Machine-learning estimates, not calculations

bixbyite In2O3 [Ia-3], Cu_In-Mo_In pair
functional: surrogate HSE06
remark: shallow levels aren't counted
ε(+2/+1) referenced to the valence band edge: 0.96 eV

α-quartz SiO2, Al_Si-K_Si complex
functional: ML-predicted HSE06
remark: shallow levels aren't counted
ε(+2/+1) above the valence band maximum: 0.33 eV

monoclinic ZrO2 [P21/c], Sn on Zr's site next to interstitial H
functional: ML-estimated HSE06
remark: shallow levels aren't counted
position of the +1/-1 level above the VBM: 3.82 eV

silicon, Lu_Si substitution paired with a Cl_i interstitial
functional: ML-predicted HSE06
remark: shallow levels aren't counted
transition level above valence band (+2/+1): 0.17 eV

diamond (C), substitutional Sn on the C site and a single Cu interstitial on neighbouring sites
functional: ML-HSE06
remark: shallow levels aren't counted
transition level above valence band (+1/0): 3.4 eV

C-type yttria, defect pair of an interstitial vanadium atom and a zirconium substitutional on yttrium
functional: ML-predicted HSE06
remark: shallow levels aren't counted
(3+/4+) thermodynamic transition level above the valence band edge: 2.06 eV

hafnon, HfSiO4, Zn on the Si sublattice and the H_i defect on neighbouring sites
functional: ML-predicted HSE06
remark: shallow levels aren't counted
+1/0 level, VBM-referenced: 0.89 eV

theta-Al2O3 [C2/m], complex of the Al vacancy and a Cu atom at an interstitial site
functional: ML-predicted HSE06
remark: shallow levels aren't counted
(-1/-2) level measured from the valence band maximum: 3.1 eV

wurtzite GaN, complex of iron replacing a gallium atom and manganese replacing a gallium atom
functional: ML-predicted HSE06
remark: shallow levels aren't counted
transition level above valence band (0/-1): 1.59 eV

anatase TiO2 [I41/amd], C at an interstitial site immediately neighbouring In at a site normally held by Ti
functional: surrogate HSE06
remark: shallow levels aren't counted
energy of the +3/+1 transition above the valence band top: 3.02 eV

monoclinic HfO2, Nb occupying one Hf site immediately neighbouring In substituting for Hf
functional: surrogate HSE06
remark: shallow levels aren't counted
transition level above valence band (+1/0): 0.35 eV

beta-Si3N4, Y-on-Si substitution next to O at an interstitial site
functional: estimated HSE06
remark: shallow levels aren't counted
-1/-2 level, VBM-referenced: 3.33 eV

rhombohedral LaAlO3, Cl on O's site next to Hf on La's site
functional: estimated HSE06
remark: shallow levels aren't counted
location of ε(+2/+1) above the valence band edge: 4.68 eV

4H-SiC, Sc substituting for C as a nearest neighbour of substitutional Nb on the C site
functional: ML-HSE06
remark: shallow levels aren't counted
(+3/+2) level measured from the valence band maximum: 0.18 eV

Hf0.5Zr0.5O2 in hafnia's polar orthorhombic form, with Hf and Zr in alternate (001) planes, vacancy of Zr next to interstitial O
functional: estimated HSE06
remark: shallow levels aren't counted
location of ε(+2/0) above the valence band edge: 1.04 eV

rutile GeO2 [P42/mnm], As on Ge's site next to interstitial Li
functional: estimated HSE06
remark: shallow levels aren't counted
energy of the +2/0 transition above the valence band top: 3.03 eV

wurtzite AlN [P63mc], Li on Al's site next to a vacancy of Al
functional: ML-HSE06
remark: shallow levels aren't counted
ε(-4/-5) above the valence band maximum: 3.8 eV

wurtzite ZnO, single O vacancy in the first coordination shell of the Y_Zn substitutional defect
functional: estimated HSE06
remark: shallow levels aren't counted
transition level for +3/+1 relative to the VBM: 1.13 eV

ZnTe [F-43m], nearest-neighbour configuration of a single Cl interstitial and one Zr atom in place of a host Zn atom
functional: ML-HSE06
remark: shallow levels aren't counted
position of the +1/-1 level above the VBM: 1.56 eV

zinc-blende GaAs [F-43m], Ga_As-Na_Ga complex
functional: ML-HSE06
remark: shallow levels aren't counted
thermodynamic charge transition level (0/-1) from the valence band: 0.48 eV

h-BN [P63/mmc], B substituting for N paired with the Hf-on-B substitution at nearest-neighbour distance
functional: ML-HSE06
remark: shallow levels aren't counted
ε(+1/0) above the valence band maximum: 2.09 eV